Neural-network predictions for real and hypothetical materials (not simulated directly).

When glassy Hf₁₈.₂Sc₁₄.₂Lu₄O₆₃.₆ is calculated with ML-r2SCAN meta-GGA (remark: a learned potential made the glass), the static dielectric constant is 19.2.